A fitted model's guesses for materials that may not exist (not calculations):

O$_{7}$SrTe$_{2}$ [Imma], at T = 300 K
functional: ML-r²SCAN
lattice thermal conductivity κ$_{pure}$ of isotopically pure material: 4.0 W/(m·K)